CaSn2 (Fd-3m); ML-r2SCAN (remark: without LO-TO splitting); top zone-centre optical mode 171 cm⁻¹
RuV3Si8 (#123); ML-r2SCAN (remark: without LO-TO splitting); top zone-centre optical mode 466 cm⁻¹
Rh2Ge3As (P-4m2); ML-r2SCAN (remark: without LO-TO splitting); top zone-centre optical mode 242 cm⁻¹
IrYGe3 (#107); ML-r2SCAN (remark: without LO-TO splitting); top zone-centre optical mode 269 cm⁻¹
silver gallium diselenide (#122); ML-r²SCANh (remark: without LO-TO splitting); top zone-centre optical mode 253 cm⁻¹
BaSF (#12); ML-r²SCAN+rVV10 (remark: without LO-TO splitting); top zone-centre optical mode 482 cm⁻¹
CuTb3SiO7 (#173); ML-r2SCAN (remark: without LO-TO splitting); top zone-centre optical mode 936 cm⁻¹
MoGeS3 (#62); ML-HSE06+D3 (remark: without LO-TO splitting); top zone-centre optical mode 440 cm⁻¹
Ga2Nd2SrO7 (#14); ML-r2SCAN (remark: without LO-TO splitting); top zone-centre optical mode 742 cm⁻¹
ordered Sn0.75Ge0.25 (#115); ML-r2SCAN (remark: without LO-TO splitting); top zone-centre optical mode 212 cm⁻¹
NiTi4O20P4 (#14); ML-r²SCAN+U (remark: without LO-TO splitting); top zone-centre optical mode 1217 cm⁻¹
Al3LaBa2O8 (#224); ML-r2SCAN (remark: without LO-TO splitting); top zone-centre optical mode 917 cm⁻¹
terbium metaborate (#58); ML-PBE0 (remark: without LO-TO splitting); top zone-centre optical mode 1495 cm⁻¹
LaBa3C2F13 (#2); ML-PBEsol+U (remark: without LO-TO splitting); top zone-centre optical mode 1357 cm⁻¹
PtCu2Tm2Sr3O10 (#12); ML-r2SCAN (remark: without LO-TO splitting); top zone-centre optical mode 656 cm⁻¹
CuSi2O5 (P2/m); ML-r²SCAN+U (remark: without LO-TO splitting); top zone-centre optical mode 1193 cm⁻¹
CdY2Se2S2 (#62); ML-r2SCAN (remark: without LO-TO splitting); top zone-centre optical mode 323 cm⁻¹
Ba8Zr3TiSe4S12 (Cmmm); ML-r²SCAN+rVV10 (remark: without LO-TO splitting); top zone-centre optical mode 402 cm⁻¹
MgCr2CuO4 (I-42d); ML-r2SCAN (remark: without LO-TO splitting); top zone-centre optical mode 641 cm⁻¹
HfPdSb (P-62m); ML-r2SCAN (remark: without LO-TO splitting); top zone-centre optical mode 199 cm⁻¹
V5La6Rb3O23 (#2); ML-r²SCANh (remark: without LO-TO splitting); top zone-centre optical mode 927 cm⁻¹
Pu2NpBa3O9 (#144); ML-r²SCAN+U (remark: without LO-TO splitting); top zone-centre optical mode 665 cm⁻¹
niobyl phosphate (#9); ML-r2SCAN (remark: without LO-TO splitting); top zone-centre optical mode 1163 cm⁻¹
Y4Bi2O9 (#1); ML-r²SCANh (remark: without LO-TO splitting); top zone-centre optical mode 649 cm⁻¹